cubic CrGa (201) (P213) | ML-DFT (r2SCAN) | adsorption energy of F by r2SCAN: -1.16 eV
rhombohedral CsNa2LaBr6 (R3) | ML-r2SCAN+rVV10 | hole mass: 10.2 m_e
rhombohedral silicon carbide (SiC) (R3m), substitutional Al on the C site, in the growth that favours it most | ML-r2SCAN with HSE06 band edges (remark: further charges may be stable) | formation energy with Fermi level in mid gap: 7.35 eV
amorphous Sb23Te18Se59 | ML-r2SCAN+rVV10 (remark: a learned potential made the glass) | Young's modulus: 18.6 GPa
monoclinic Se4CuAgP2 (C2/m) | ML-r2SCAN+rVV10 | mean electron effective mass: 0.46 m_e
tetragonal MgCoZn (210) (P4122) | ML-DFT (r2SCAN) | work function: 3.98 eV
body-centered cubic vanadium (110) | ML-DFT (r2SCAN) | adsorption energy of H by r2SCAN: -1.10 eV
Au2Pb on Ga2AsP(110) | ML-r2SCAN with HSE06 band edges (remark: this method failed a lab check) | electron barrier: 1.27 eV
tetragonal Cs4TeO5 (I4) | ML-DFT (r2SCAN) | mean electron effective mass: 0.55 m_e
amorphous Ge41As22Se37 | ML-r2SCAN+rVV10 (remark: a learned potential made the glass) | Young's modulus: 33.0 GPa
InSb0.125As0.875/In0.375Al0.625As0.8125P0.1875 heterostructure (substrate: InAs0.875P0.125(110)) | ML-HSE06 + SOC (remark: this method failed a lab check) | hole barrier from the first layer into the second: 0.37 eV
amorphous Ge44As12Te32Se12 | ML-r2SCAN+rVV10 (remark: a learned potential made the glass) | density: 5.23 g/cm³
LiMnO(PO4) (P-1), at 300 K | ML-r2SCAN+U | isotopically pure lattice thermal conductivity: 6.5 W/(m K)
rhombohedral Sm4Te3 (R-3m) | ML-r2SCAN+rVV10 | formation energy: -1.43 eV/atom
cubic CeO2(111) on top of orthorhombic TiB(101) | ML-r2SCAN+rVV10 (remark: this method failed a lab check) | work of separation: 3.38 J/m²
Sr2SiTe2S2 (P21/m), (001) surface | an ML model of the study of adsorption in HSE06 (starting from r2SCAN's structures) | adsorption energy of OH by HSE06: 0.66 eV